Calculated results with some random noise added

{"formula": "zinc-blende GaAs", "case": "complex of B at a Ga site and N in place of one As atom", "xc": "approximate HSE06", "remark": "B_Ga–N_As(-2) has rearranged away from the named sites", "0/-2 level, VBM-referenced [eV]": 0.9}